These calculated values have been blurred a little, so none is exact

Q: What does approximate HSE06 give for Ge at a site normally held by Al directly beside H at an interstitial site in α-Al2O3?
A: The -1/-2 level relative to the VBM is 5.39 eV.

Q: What does approximate HSE06 give for a La_Hf substitution next to a Si_Hf substitution in Hf0.5Zr0.5O2 in hafnia's polar orthorhombic form, with Hf and Zr in alternate (001) planes (remark: the host may rearrange around La_Hf–Si_Hf(+1); the host may rearrange around La_Hf–Si_Hf(+2))?
A: The +2/+1 level relative to the VBM is 0.51 eV.

Q: What does approximate HSE06 give for P in place of one C atom in C in Fd-3m?
A: The +1/0 level, VBM-referenced is 4.26 eV.

Q: What does approximate HSE06 give for substitutional W on the Hf sublattice paired with a missing O atom in monoclinic HfO2?
A: The ε(-1/-2) above the valence band maximum is 5.61 eV.